# Estimates from a network trained on simulations for real and hypothetical materials (not calculations)

## tetragonal barium bismuth chloride Ba2BiCl2 in I4/mmm, #139, (105) facet
ML-r2SCAN meta-GGA results
work function φ: 2.62 eV